Task: estimate the ML-PBEsol result for CaPdGa3 (Pm-3n).
Answer: formation energy from the elements -0.59 eV per atom

Task: estimate the ML-r2SCAN result for the (111) surface of Re7Os (Fm-3m).
Answer: surface formation energy 2.96 J/m²

Task: estimate the ML-r2SCAN result for Na3AcO4(OH)2 (Fdd2).
Answer: electron band mass 0.63 m_0

Task: estimate the ML-r2SCAN result for the (10-17) face of PbCa2ZrO6 (R-3).
Answer: surface formation energy 1.15 J/m²

Q: What does ML-r2SCAN give for AcAu3F12 (R-3c) (remark: without LO-TO splitting)?
A: The maximum zone-center phonon frequency (no LO-TO splitting) is 633 1/cm.

Q: What does ML-r2SCAN+rVV10 give for amorphous C:H (37 at.% C and 63 at.% H, 1.821 g/cm3) (remark: a learned potential made the glass)?
A: The modulus of elasticity in tension is 101 GPa.

Task: estimate the ML-r2SCAN+rVV10 result for Cd(0001) on VB(111) (CrB structure) (remark: this method failed a lab check).
Answer: ideal work of separation 1.92 J/m²

Q: What does ML-r2SCAN+rVV10 give for the tetragonal Bi2OS2(001)/rhombohedral B(10-11) interface (remark: this method failed a lab check)?
A: The ideal work of separation is 2.09 J/m².